Approximate values: calculated results with some random noise added.

Based on approximate HSE06, the dopant segregation energy (interface minus Si bulk) for Be_Ge or Be_Si at the Ge/Si(001) interface (2D concentration of 1.69×10¹⁴ atoms per cm²) is estimated at -1.2 eV.
In this work, the metastable acceptor ionization energy (0/-) for Al on Ti's site next to Y on Ti's site in anatase TiO2 (I41/amd) at the approximate HSE06 level is 1.3 eV.
The E_seg per defect for a Σ13(510) grain boundary in Mo with S for its roomy atom, according to approximate r2SCAN (VASP, on a learned potential's structure, coarse mesh), is -0.66 eV.
The approximate HSE06 + spin-orbit coupling number for the band offset VBM(first layer) − VBM(second layer) of the junction between Zn₀.₀₆₂₅Mg₀.₉₃₇₅S₀.₄₃₇₅Se₀.₅₆₂₅ and In₀.₈₁₂₅Al₀.₁₈₇₅As₀.₁₂₅P₀.₈₇₅, coherently strained to (110)-oriented ZnS₀.₃₇₅Te₀.₆₂₅ is -1.53 eV.
Approximate r2SCAN+rVV10 with HSE06 band edges | P-4m2 Si3Ge(210) [diamond structure (310)] on P63/mmc SrAgP(10-12) | band offset VBM(film) − VBM(substrate) | -0.9 eV
Property: change in electron Schottky barrier height; system: substitutional B on Si site 2 of plane 4, with 4 Si nearest neighbors, in sample 1 of an amorphous Hf₀.₅₀Si₀.₅₀ contact to Si; approximate HSE06 + spin-orbit coupling value: 1.11 eV.
Based on approximate r2SCAN, the work of separation with slabs frozen at the interface geometry for the crystalline TiC–amorphous ZrO₂ interface (remark: a learned potential made the glass) is estimated at about 1.70 J/m^2.
Applied to the BiOCl monolayer/ZrC(100) interface, approximate r2SCAN+rVV10 gives the unrelaxed interfacial cleavage energy as about 0.55 J/m^2.
